Machine-learning estimates, not calculations

1. tetragonal BaWO<sub>4</sub>(112) with a cubic RuAl(110) overlayer: ML-predicted r2SCAN+rVV10 (remark: this method failed a lab check: work of separation) ideal work of separation 0.9 J/m²
2. cubic Li<sub>2</sub>AgSb(110) with an orthorhombic Ca<sub>2</sub>SnO<sub>4</sub>(101) overlayer: ML-predicted r2SCAN+rVV10 ideal work of separation 1.2 J/m²
3. body-centered cubic Nb(110) with an orthorhombic V<sub>2</sub>C(010) overlayer: ML-predicted r2SCAN+rVV10 ideal work of separation 5 J/m²
4. cubic AcH<sub>2</sub>(111) with a cubic LaMg<sub>2</sub>(111) overlayer: ML-predicted r2SCAN+rVV10 ideal work of separation 1.2 J/m²
5. tetragonal TiAl<sub>3</sub>(112) with a tetragonal Zr<sub>2</sub>Si(101) overlayer: ML-predicted r2SCAN+rVV10 ideal work of separation 2.9 J/m²
6. bcc Cr(111) with a tetragonal Ti<sub>5</sub>Te<sub>4</sub>(100) overlayer: ML-predicted r2SCAN+rVV10 ideal work of separation 1.8 J/m²
7. cubic AlAs(110) with an orthorhombic ScGe<sub>2</sub>(010) overlayer: ML-predicted r2SCAN+rVV10 (remark: this method failed a lab check: work of separation) ideal work of separation 1.5 J/m²
8. hexagonal MoC(11-20) with a tetragonal Nb<sub>5</sub>Se<sub>4</sub>(100) overlayer: ML-predicted r2SCAN+rVV10 ideal work of separation 1.8 J/m²
9. cubic ZnSe(100) with a face-centered cubic Ac(100) overlayer: ML-predicted r2SCAN+rVV10 (remark: this method failed a lab check: work of separation) ideal work of separation 2.2 J/m²
10. P63/mmc AgAlO2(10-10) on Pm-3m CsAu(100): ML-predicted r2SCAN+rVV10 ideal work of separation 0.8 J/m²
11. trirutile MgSb<sub>2</sub>O<sub>6</sub>(100) with an orthorhombic GeSe(100) overlayer: ML-predicted r2SCAN+rVV10 ideal work of separation 0.4 J/m²
12. cubic LaCd(111) with a hexagonal AuSn(0001) overlayer: ML-predicted r2SCAN+rVV10 ideal work of separation 3.1 J/m²